C14H19N2O2 (Cc) by ML-r2SCAN+rVV10 -> hole effective mass 13.6 m0
triclinic SnHf$_{6}$O$_{13}$ (P$\bar{1}$) by ML-DFT-r2SCAN -> hole effective mass 3.07 m0
triclinic Fr$_{2}$S$_{2}$O$_{7}$ (P$\bar{1}$) by ML-DFT-r2SCAN -> hole effective mass 23.3 m0
CuPd2(BO3)2 (C2/m) by ML-r2SCAN+U+rVV10 -> hole effective mass 2.74 m0
triclinic Ge$_{15}$H$_{17}$Bi$_{3}$O$_{3}$S (P$\bar{1}$) by ML-r2SCAN+rVV10 -> hole effective mass 1.46 m0
CsCdTiCl₆ (Cc) by ML-r2SCAN+U+rVV10 -> hole effective mass 17.3 m0
triclinic C$_{10}$H$_{17}$N$_{3}$O$_{6}$ (P$\bar{1}$) by ML-r2SCAN+rVV10 -> hole effective mass 10.4 m0
Pb2ZrWO6 (I4/mmm) by ML-r2SCAN+U -> hole effective mass 1.71 m0
rhombohedral LiGaC$_{2}$O$_{6}$ (R$\bar{3}$) by ML-DFT-r2SCAN -> hole effective mass 3.8 m0
monoclinic Bi$_{3}$Y$_{3}$Tb$_{2}$S$_{12}$ (P2$_{1}$/m) by ML-r2SCAN+rVV10 -> hole effective mass 0.96 m0
cubic Mo$_{2}$Sb$_{2}$O$_{11}$ (P4$_{1}$32) by ML-r2SCAN+rVV10 -> hole effective mass 11.1 m0
K2Mg3S4 (Ibam) by ML-r2SCAN+rVV10 -> hole effective mass 2.02 m0